Estimates, from a fitted model

ML-estimated band gap [eV]:
HgSiN2: 2.6
Na2Tm2Sn3Se3O7: 2.2
TlIn0.85Ga0.15Te2: 0.8
Br0.62Cl5.38Cs2Pd: 1.9
B15H8SeS: 3.7
Sr0.6Ba0.4HfO3: 5.7
Yb0.1Pr1.9Te4O11: 3.6
Li2GdTm6Tl3S13: 2.4
Ba3.5Sr3.5B4S13: 3.3
Sb4SnSe7: 0.74
LiCdAl0.2Fe0.8F6: 4.3
Cu0.75Ag2.25Te2Au: 0.54
CaHf(BO3)2: 6.5
SrCuGaS3: 2.6
LiBaH6N3 (space group #14): 3.5
Al1.25Ga0.75O3: 6.8
Na2NiSn3S8: 1.5
Zn0.61Mn0.135Cr0.315Fe1.94O4: 1.7
Ba0.92Ca0.08Ga2GeS6: 3.3
Sr3CuRuS6: 0.9
K3Ga3Ge7O20: 4.9
VSiTe3 (space group #148): 0.39
Bi1.2Sb0.8Se3: 0.80
HoAlS3: 3.1
P0.43TeSn0.57: 0.61
Sr0.3Ca2.7Al2Si3O12 (space group #230): 7.4
Sr4Se2.44S0.56: 1.5
AuCaO3: 2.4
Ag5.95Cu1.05P3BaS12: 2.4
Fe2BAs3O12: 3.1
SeI: 1.7
Sn2SC6H18: 4.3